Machine-learning estimates, not calculations

ML-HSE06 hybrid DFT predicts that Ca on Ga's site next to N on As's site in zinc-blende GaAs [F-43m] has a pair binding energy (> 0 is attractive) for Fermi level at the conduction band minimum of 0.89 eV.